Estimates, from a fitted model

# ML-estimated band gap [eV]; ML-estimated Debye temperature θ_D [K]; ML-estimated incompressibility [GPa]
Zn$_{2}$AgBCl$_{2}$O$_{3}$ is 4.18 231 42.0
Ge$_{0.76}$Sn$_{0.24}$Te is 0.52 192 33.8
AlAs$_{0.83}$Sb$_{0.17}$ is 1.80 367 71
Bi2Te2.1S0.9 is 0.26 171 38.2
Ga$_{1.3}$Sb$_{0.7}$Se$_{0.3}$ is 0.73 257 53
Sr$_{2}$InBiSe$_{5}$ is 1.76 198 43.2
Bi2S2.34Se0.66 is 0.92 186 38.0
BaNd2Se4 is 2.16 219 54